{"formula": "PbZnAg₂S₄", "sg": "No. 121", "case": "evaluated at temperature T = 300 K", "xc": "ML-r²SCAN", "κ_lat without phonon-isotope scattering [W m-1 K-1]": 1.14}
{"formula": "MnEr", "sg": "No. 62", "xc": "ML-r²SCAN", "elastic shear modulus [GPa]": 32.5}
{"formula": "cobalt (Co)", "sg": "No. 51", "case": "vacancy-mediated Co self-diffusion, path: the easiest", "xc": "ML-r2SCAN on a learned potential's paths", "migration barrier [eV]": 0.86}
{"formula": "Ga", "sg": "Fm-3m", "case": "dilute Si solute", "xc": "ML-r²SCAN", "solution enthalpy referenced to the pure solute element [eV]": 0.77}
{"formula": "In₂PbO₄", "sg": "No. 227", "xc": "ML-r2SCANh", "low-frequency dielectric constant": 14.5}
{"formula": "Ho₂EuS₄", "sg": "No. 62", "case": "Eu_Ho + Ho_Eu antisite pair, charge: 0", "xc": "ML-r²SCAN", "site-exchange energy for two neighboring atoms [eV]": 1.07}
{"formula": "Sn₇Ge₁₅IrO₄₈N", "sg": "No. 1", "xc": "ML-r2SCANh", "estimated energy band gap [eV]": 1.97}
{"formula": "amorphous Sr55Si45 oxynitride with 28% N", "xc": "ML-r²SCAN", "remark": "a learned potential made the glass", "estimated band gap Eg including band-tail states [eV]": 2.75}
{"formula": "AlN(101̄0) [P6₃mc]/Sr₂TiO₄(001) [I4/mmm] heterostructure", "xc": "ML-r2SCAN+rVV10 with HSE06 band edges", "band offset VBM(AlN) − VBM(Sr₂TiO₄) [eV]": 1.41}
{"formula": "indium-germanium-antimony-selenium glass (17 at.% In, 23 at.% Ge, 5 at.% Sb and 55 at.% Se)", "xc": "ML-r2SCAN+rVV10", "remark": "a learned potential made the glass", "formation energy E_f [eV per atom]": -0.30}
{"formula": "Co₂Cd₅O₈", "sg": "No. 8", "xc": "ML-r2SCAN+U", "compression modulus [GPa]": 115}
{"formula": "WIr/Ga₂AsP(001) contact", "xc": "ML-r2SCAN with HSE06 band edges", "remark": "this method failed a lab check", "Schottky barrier height for electrons [eV]": 1.04}
{"formula": "Ti₂AgLu₅O₇S₅", "sg": "No. 62", "xc": "ML-HSE", "estimated energy band gap [eV]": 2.34}
{"formula": "amorphous SiO2/HfO2 with an oxide layer of 50% Be and 50% Th", "xc": "ML-r²SCAN", "remark": "a learned potential made the glass; this method failed a lab check; the HfO2 is largely crystalline", "ΔVth [V]": -0.206}
{"formula": "Sn₃Ga₂Ba₃Sb₂S₁₂", "sg": "No. 14", "xc": "ML-r²SCAN", "r2SCAN high-frequency relative permittivity": 6.70}